Values estimated by a neural network for possibly hypothetical materials (not first-principles results):

With ML-hybrid DFT (HSE06), we obtain for AsAu6Ge2Sr3 [P-3m1] a predicted band gap of 0.0 eV.
Calculations on Cu5K6O6 [Cmmm] with ML-hybrid DFT (HSE06) yield a predicted band gap of 2.2 eV.
With ML-hybrid DFT (HSE06), we obtain for LiNb2O5 [C2/m] a predicted band gap of 0.6 eV.
With ML-G0W0 with spin-orbit coupling, we obtain for O7Ta2Zr [P1] a predicted band gap of 4.6 eV.